Predictions of a model fitted to DFT for materials that may not exist (not first-principles results).

Calculations on Sr4Ca5La2In4Ag [I4/mmm] with ML-DFT-r2SCAN yield a least unscreened plasma energy over polarisations of 1.07 eV.